Ag3 Cs1 Se2 in Pna21, No. 33 | ML-r2SCAN | static εr 13.6
CuAlP2Se6 in R3, Cl on Se's site | ML-r2SCAN+rVV10 with HSE06 band edges (remark: further charges may be stable) | (1-/0) defect level above the top of the valence band 1.03 eV
Pt3 Sr2 Y12 Zn5 in P4/mmm, No. 123 | ML-r2SCAN | ħω_p 2.18 eV
hexagonal Co(0001) on a PbS(111) substrate | ML-r2SCAN+rVV10 (remark: this method failed a lab check) | work of separation (WoS) 1.04 J m⁻²
amorphous germanium aluminum yttrium oxide (Al/(Ge+Al+Y) = 0.32, Y/(Ge+Al+Y) = 0.22) | ML-r2SCAN (remark: a learned potential made the glass) | predicted bandgap with tail states 3.88 eV
Co1 La2 Ru3 in R-3m, No. 166 | ML-r2SCAN | ħω_p 3.36 eV
Ge2 O7 Pt1 Rb4 in I4/mcm, No. 140 | ML-HSE06 | predicted VBM–CBM gap 3.65 eV
MgGeF6 in P-31c, Ge and Mg on each other's sites, charge: 0 | ML-r2SCAN | defect formation energy E_form of a closely spaced antisite pair 3.20 eV
amorphous tin gallium hafnium indium oxide (Ga/(Sn+Ga+Hf+In) = 0.16, Hf/(Sn+Ga+Hf+In) = 0.08, In/(Sn+Ga+Hf+In) = 0.08) | ML-r2SCAN+rVV10 (remark: a learned potential made the glass) | Young's modulus 130 GPa
Sr3MgGa in Cmcm | ML-r2SCAN+rVV10 | formation energy from the elements -0.18 eV atom⁻¹
F-43m InSb(110) on P63/mmc MgMoN2(10-12) | ML-r2SCAN+rVV10 with HSE06 band edges | valence band step from the substrate to the film -0.29 eV
Ba(OH)Cl (barium hydroxychloride) in C2/m, No. 12, C_O center | ML-HSE06 (remark: further charges may be stable) | (0/1+) defect level above the top of the valence band 3.71 eV
Pt3LiB in Imm2 | ML-r2SCAN | ħω_p 5.34 eV
Al2 Bi4 Te9 in P-3c1, No. 165, V_Al center, in the growth that favours it most | ML-r2SCAN+rVV10 with HSE06 band edges (remark: further charges may be stable) | midgap formation energy 0.10 eV
YB6 (yttrium hexaboride) in Pm-3m, No. 221 | ML-r2SCAN (remark: without LO-TO splitting) | highest optical phonon frequency at Γ 1356 cm^-1
Pt3Sn(111) on WO3(−101) (monoclinic tungsten trioxide type) | ML-r2SCAN+rVV10 with HSE06 band edges | Schottky barrier height for electrons 0.09 eV